Formula; Space group; Method; Density [g/cm³]
Ti7Mg16SiO32; #1; ML-r2SCAN; 3.64